Neural-network predictions for known or invented materials (not calculations).

CsCaIrH6 in F-43m; ML-r2SCAN shifted to the HSE06 gap; refractive index at a wavelength of 589 nm 1.94